A fitted model's guesses for possibly hypothetical materials (not first-principles results).

Al4CdSiO10 (C2/c), (31-1) surface, from the bulk band edges by ML-r2SCAN → valence band maximum below the vacuum level 7.21 eV